- Ba<sub>4</sub>AcYCu<sub>2</sub>O<sub>9</sub> [P-1]: ML-r2SCAN hole effective mass m<sub>h</sub>* 2.6 m₀
- CaTiS<sub>3</sub>/BaSnO<sub>3</sub> heterojunction, pseudomorphic on BiScO<sub>3</sub>(001): an ML model of a dielectric-dependent hybrid with spin–orbit coupling (remark: this method failed a lab check) CBM of BaSnO<sub>3</sub> relative to CaTiS<sub>3</sub> -0.6 eV
- (0001) Rb<sub>2</sub>TeF<sub>6</sub> surface [P-3m1], from the bulk band edges: ML-HSE06 ionisation energy 6.1 eV
- TiN (100) covered by Ni<sub>2</sub>In<sub>3</sub> (0001): ML-r2SCAN+rVV10 (remark: this method failed a lab check) separation work 1.3 J/m²
- (001) Sr<sub>2</sub>NiWO<sub>6</sub> surface [I4/m], from the bulk band edges: ML-HSE06 ionisation energy 5.1 eV
- PbSnO<sub>3</sub>/BiGa<sub>0.25</sub>Sc<sub>0.75</sub>O<sub>3</sub> heterojunction, pseudomorphic on Ba<sub>0.5</sub>Sr<sub>0.5</sub>Hf<sub>0.75</sub>Ti<sub>0.25</sub>O<sub>3</sub>(001): an ML model of a dielectric-dependent hybrid with spin–orbit coupling (remark: this method failed a lab check) CBM of BiGa<sub>0.25</sub>Sc<sub>0.75</sub>O<sub>3</sub> relative to PbSnO<sub>3</sub> 0.6 eV
- In (101) on top of C-terminated Ti<sub>3</sub>AlC (111): ML-r2SCAN+rVV10 (remark: this method failed a lab check) ideal work of separation (W<sub>sep</sub>) 2.1 J/m²
- amorphous Zn39In32Al29 oxide: ML-r2SCAN+rVV10 (remark: a learned potential made the glass) density 5.3 g/cm³
- Ce2SiO5 [Pna21], at 300 K: ML-r2SCAN phonon thermal conductivity of the isotopically pure crystal 2.1 W m⁻¹ K⁻¹
- NiZrO<sub>3</sub> [C2/m]: ML-r2SCAN shear modulus 54 GPa
- LaTaC<sub>2</sub> [Pnma]: ML-HSE06 predicted band gap 0.0 eV
- Mg<sub>9</sub>HgTe<sub>9</sub>Se [F-43m], interstitial Te, in the growth that favours it most: ML-r2SCAN+rVV10 with HSE06 band edges (remark: further charges may be stable) formation energy for E<sub>F</sub> in the middle of the band gap 1.6 eV
- (11-20) Hf<sub>3</sub>Si<sub>4</sub>SnO<sub>16</sub> surface [R3m]: ML-RPBE OH adsorption energy (RPBE) 0.8 eV
- (1-11) C<sub>24</sub>H<sub>30</sub>N<sub>6</sub>O<sub>6</sub>S<sub>4</sub> surface [P-1]: ML-r2SCAN+rVV10 γ<sub>surf</sub> 0.1 J/m²
- AlNbO<sub>4</sub> [C2/m], W incorporated on the Nb sublattice: ML-r2SCAN with HSE06 band edges (remark: further charges may be stable) acceptor ionization energy (−/0) 5.0 eV
- Zr2Cu5Al [Pbam]: ML-HSE06 with spin-orbit coupling predicted band gap 0.0 eV
- amorphous Ti52Si48 oxynitride with 11% N: ML-r2SCAN (remark: a learned potential made the glass) energy of formation per atom -2.7 eV per atom
- CuHgTaF<sub>2</sub>S [C222]: ML-HSE06 predicted band gap 0.4 eV
- rhombohedral LaAlO<sub>3</sub> (11-20) covered by ZrAl<sub>3</sub> (001): ML-r2SCAN+rVV10 (remark: this method failed a lab check) separation work 1.5 J/m²
- bilayer TlS: ML-r2SCAN+rVV10 (remark: this method failed a lab check) interfacial work of separation 0.36 J/m²
- CaSi6SnGe [I41md]: ML-r2SCAN formation enthalpy 0.0 eV per atom
- ScHf<sub>2</sub>ZnN [P4/mmm]: ML-r2SCAN plasma frequency 3.9 eV
- CuZnPS<sub>4</sub> [I-4], P vacancy (V<sub>P</sub>) diffusion, ion charge: 2, path: the easiest: ML-r2SCAN+rVV10 on a learned potential's paths diffusion barrier 1.4 eV
- Mg(0001) on NiSi2(110) (fluorite structure): ML-r2SCAN+rVV10 (remark: this method failed a lab check) ideal work of separation (W<sub>sep</sub>) 1.9 J/m²